Surrogate-model predictions for possibly hypothetical materials:

We ran ML-r2SCAN on crystalline Ti3WN4 on amorphous SiO2 (remark: a learned potential made the glass) and found that its unrelaxed work of separation is 0.9 J/m^2.
When the Ca$_3$V/a-HfO$_2$ interface, with 2 O/nm² at the interface is calculated with ML-r2SCAN (remark: a learned potential made the glass), the unrelaxed work of separation is 3.2 J/m^2.
We ran ML-r2SCAN on the Cd$_3$Pt/a-Al$_2$O$_3$ interface, with 7 O/nm² at the interface (remark: a learned potential made the glass) and found that its unrelaxed work of separation is 2.8 J/m^2.
We ran ML-r2SCAN on the manganese monosilicide/a-Al$_2$O$_3$ interface (remark: a learned potential made the glass) and found that its unrelaxed work of separation is 1.0 J/m^2.